Estimates, from a fitted model

# ML-estimated band gap [eV]; ML-estimated θ_D [kelvin]; ML-estimated heat of formation [eV atom⁻¹]; ML-estimated high-frequency relative permittivity; ML-estimated volume per atom [Å³]
K(NH3)I, 4.48 178 -0.71 2.76 19.55
KBi4P3O14, 3.52 317 -2.04 4.02 13.95
Rb2MgBr0.12Cl3.88, 7.28 218 -2.30 2.53 28.9
Li6Si2Se7 (C2/c, #15), 3.15 254 -1.14 4.62 21.8
LiCd3PS6, 2.98 241 -0.75 5.3 22.0
V1.3P0.7O5, 2.49 467 -2.34 4.39 12.11
La0.96FeN0.08O2.92, 2.14 458 -2.80 5.6 12.09
Bi2Te1.98Se1.02, 0.25 166 -0.21 26.2 32.3
NbLaSr2O6, 3.99 399 -3.34 4.28 14.84
Na2TiCu2S4, 1.81 291 -1.10 5.6 19.51
SrSnGeSe4, 1.66 193 -0.91 7.8 28.2
TlAg5(PS4)2, 2.30 185 -0.32 6.3 21.9
ordered BiCl0.25I0.75Te, 0.46 131 -0.35 11.3 35.9
Na3La5CuO10, 2.64 376 -2.97 4.10 14.97
Ga0.98Al0.02GeSe, 1.43 235 -0.57 9.3 23.7
La3AgSe7, 1.51 228 -1.61 8.1 25.9
Si0.16Sn0.84O2, 4.07 565 -2.12 3.79 11.35
F2, 6.13 157 -0.22 2.24 15.15
Rh2TiCsNO7, 1.85 321 -1.61 4.94 14.09
Lu7KO11, 5.59 378 -3.73 3.64 14.14
NaYbNiMoO6, 2.48 415 -2.41 4.32 11.53
Ga1.13Fe0.87O3, 2.36 579 -1.99 4.62 10.30
CdSe0.59S0.41, 1.92 195 -0.75 5.8 26.8
Al0.81Ga0.19N, 5.34 849 -1.48 4.31 10.62